Calculated results with some random noise added

{"compound": "HfO2", "space_group": "Pca21", "system": "H_i interstitial beside Zr on the Hf site", "method": "approximate HSE06", "neutral-state association energy [eV]": 0.22}